Machine-learned estimates follow: all values approximate what the named method would give, and none is a calculation or measurement. Some random noise has been added.

Checked the ML-predicted hybrid DFT (HSE06) binding energy of the complex for neutral pair from neutral constituents (positive means attraction) for the complex formed by an Ag atom occupying a Ge lattice site and a Zn atom occupying a Ge lattice site in zinc-blende SiGe (modeled as an ordered alloy) and got 0.40 eV.
The ML-predicted hybrid DFT (HSE06) value of the binding energy (positive if they attract) (between neutral defects) for substitutional tantalum on the germanium site neighboring a vanadium interstitial in zinc-blende SiGe (ordered alloy) is 1.4 eV.
This section concerns an interstitial ruthenium atom adjacent to a calcium-site vacancy in fluorite CaF2, whose binding energy (positive if they attract) (between neutral defects) in ML-predicted hybrid DFT (HSE06) is about 10.2 eV.
The entry for a defect pair of interstitial copper and interstitial scandium in beta-Ga2O3 (C2/m) records the ML-predicted hybrid DFT (HSE06) association energy for neutral pair from neutral constituents (energy cost of separating the pair) as about -1.02 eV.
This section concerns Ba replacing Ga adjacent to interstitial Pd in GaAs, whose binding energy of the complex for neutral pair from neutral constituents (positive means attraction) in ML-predicted hybrid DFT (HSE06) is 1.77 eV.
